ML-r2SCAN and r2SCAN+rVV10 gives Y2SeS2 (P-3m1) a static dielectric constant of 14. ML-r2SCAN+U and PBEsol+U predicts that RuBi12O20 (C2) has a static dielectric constant of 40. ML-r²SCAN predicts that CoTa2Ra6Se2O18 (R-3) has a static dielectric constant of 22. ML-r2SCAN and r2SCAN+rVV10 predicts that InTmBa2S5 (Cmc2_1) has a static dielectric constant of 13.